Surrogate-model predictions

- GeO2 (space group P42/mnm, tetragonal), Lu_i migration, rutile, singly positive: surrogate DFT-r2SCAN migration barrier 1.41 eV
- ZnS (space group F-43m), Ge migration by the vacancy mechanism, zinc-blende, on Zn's site, paired with a vacancy of Zn, charge 0: estimated DFT-HSE06 migration barrier 1.9 eV
- Y2O3 (space group Ia-3), Se migration by the interstitial mechanism, bixbyite, charge -2: ML-predicted DFT-HSE06 migration barrier 1.7 eV
- Al2O3 (space group R-3c, rhombohedral), Bi_i migration, corundum, net charge +5: surrogate DFT-r2SCAN migration barrier 4.63 eV